Q: What does ML-r²SCAN give for LaSrFeSc (space group F4̄3m, cubic)?
A: The square root of the mean-square Fermi velocity is 2.38 ×10⁵ m/s.

Task: estimate the ML-r²SCAN result for Co2Ga2Ge (space group P-3m1).
Answer: square root of the mean-square Fermi velocity 4.27 ×10⁵ m/s